amorphous HfO2 with a LuSn overlayer by ML-DFT (r2SCAN) (remark: a learned potential made the glass) -> work of separation W_sep without relaxation 2.70 J/m²
crystalline Zr3AlFe4 on amorphous ZrO2 with 4.5 O/nm² between them by ML-DFT (r2SCAN) (remark: a learned potential made the glass) -> work of separation W_sep without relaxation 3.73 J/m²
AlCu on amorphous Al2O3 with 7 O/nm² between them by ML-DFT (r2SCAN) (remark: a learned potential made the glass) -> work of separation W_sep without relaxation 3.40 J/m²
amorphous ZrO2 with a crystalline Nb3VN4 overlayer, interfacial oxygen 4.5 nm⁻² by ML-DFT (r2SCAN) (remark: a learned potential made the glass) -> work of separation W_sep without relaxation 4.21 J/m²
amorphous SiO2 with a largely disordered Lu3Nb overlayer by ML-DFT (r2SCAN) (remark: a learned potential made the glass) -> work of separation W_sep without relaxation 4.08 J/m²
amorphous HfO2 with a Nb3Mg overlayer by ML-DFT (r2SCAN) (remark: a learned potential made the glass) -> work of separation W_sep without relaxation 2.27 J/m²
amorphous Al2O3 with a crystalline IrMo overlayer, interfacial oxygen 4.5 nm⁻² by ML-DFT (r2SCAN) (remark: a learned potential made the glass) -> work of separation W_sep without relaxation 2.18 J/m²
amorphous SiO2 with a CaMo overlayer by ML-DFT (r2SCAN) (remark: a learned potential made the glass) -> work of separation W_sep without relaxation 2.63 J/m²
Ta3Be on amorphous SiO2 by ML-DFT (r2SCAN) (remark: a learned potential made the glass) -> work of separation W_sep without relaxation 2.50 J/m²
amorphous HfSiO4 with an AlZr overlayer, interfacial oxygen 4.5 nm⁻² by ML-DFT (r2SCAN) (remark: a learned potential made the glass) -> work of separation W_sep without relaxation 1.97 J/m²
crystalline Ir3Hf on amorphous HfO2 by ML-DFT (r2SCAN) (remark: a learned potential made the glass) -> work of separation W_sep without relaxation 3.33 J/m²
amorphous SiO2 with a NiSi3 overlayer by ML-DFT (r2SCAN) (remark: a learned potential made the glass) -> work of separation W_sep without relaxation 0.60 J/m²
amorphous HfSiO4 with a crystalline Ir3Hf overlayer by ML-DFT (r2SCAN) (remark: a learned potential made the glass) -> work of separation W_sep without relaxation 2.13 J/m²
amorphous Al2O3 with an Al3Cr overlayer, interfacial oxygen 2 nm⁻² by ML-DFT (r2SCAN) (remark: a learned potential made the glass) -> work of separation W_sep without relaxation 1.71 J/m²
amorphous Al2O3 with a CrPt overlayer, interfacial oxygen 2 nm⁻² by ML-DFT (r2SCAN) (remark: a learned potential made the glass) -> work of separation W_sep without relaxation 2.11 J/m²
crystalline NbAlN2 on amorphous HfO2 with 2 O/nm² between them by ML-DFT (r2SCAN) (remark: a learned potential made the glass) -> work of separation W_sep without relaxation 4.08 J/m²
amorphous SiO2 with a Ta3Au overlayer by ML-DFT (r2SCAN) (remark: a learned potential made the glass) -> work of separation W_sep without relaxation 1.24 J/m²
amorphous Al2O3 with a ReNi overlayer by ML-DFT (r2SCAN) (remark: a learned potential made the glass) -> work of separation W_sep without relaxation 1.68 J/m²
amorphous ZrO2 with a crystalline Hf3Au overlayer, interfacial oxygen 7 nm⁻² by ML-DFT (r2SCAN) (remark: a learned potential made the glass) -> work of separation W_sep without relaxation 3.90 J/m²
amorphous ZrO2 with a crystalline HfNbN2 overlayer by ML-DFT (r2SCAN) (remark: a learned potential made the glass) -> work of separation W_sep without relaxation 1.81 J/m²
crystalline Al3W on amorphous HfO2 with 2 O/nm² between them by ML-DFT (r2SCAN) (remark: a learned potential made the glass) -> work of separation W_sep without relaxation 2.51 J/m²
amorphous HfO2 with a Cd3Ti overlayer, interfacial oxygen 7 nm⁻² by ML-DFT (r2SCAN) (remark: a learned potential made the glass) -> work of separation W_sep without relaxation 3.54 J/m²
amorphous ZrO2 with a crystalline WZrN2 overlayer by ML-DFT (r2SCAN) (remark: a learned potential made the glass) -> work of separation W_sep without relaxation 1.66 J/m²
amorphous ZrO2 with a crystalline Ru3Hf overlayer, interfacial oxygen 2 nm⁻² by ML-DFT (r2SCAN) (remark: a learned potential made the glass) -> work of separation W_sep without relaxation 3.70 J/m²
amorphous HfSiO4 with a Sb overlayer by ML-DFT (r2SCAN) (remark: a learned potential made the glass) -> work of separation W_sep without relaxation 0.16 J/m²
amorphous Al2O3 with a crystalline Cr3Al overlayer by ML-DFT (r2SCAN) (remark: a learned potential made the glass) -> work of separation W_sep without relaxation 2.28 J/m²
amorphous SiO2 with a Nb3Si overlayer by ML-DFT (r2SCAN) (remark: a learned potential made the glass) -> work of separation W_sep without relaxation 1.43 J/m²
Hf3Ba on amorphous Al2O3 with 7 O/nm² between them by ML-DFT (r2SCAN) (remark: a learned potential made the glass) -> work of separation W_sep without relaxation 2.19 J/m²
amorphous HfSiO4 with a crystalline IrC overlayer by ML-DFT (r2SCAN) (remark: a learned potential made the glass) -> work of separation W_sep without relaxation 1.03 J/m²
amorphous ZrO2 with a crystalline ReC overlayer, interfacial oxygen 4.5 nm⁻² by ML-DFT (r2SCAN) (remark: a learned potential made the glass) -> work of separation W_sep without relaxation 3.07 J/m²
amorphous HfO2 with a largely disordered La3Pt overlayer, interfacial oxygen 2 nm⁻² by ML-DFT (r2SCAN) (remark: a learned potential made the glass) -> work of separation W_sep without relaxation 3.84 J/m²
amorphous HfO2 with a TiSi overlayer by ML-DFT (r2SCAN) (remark: a learned potential made the glass) -> work of separation W_sep without relaxation 2.34 J/m²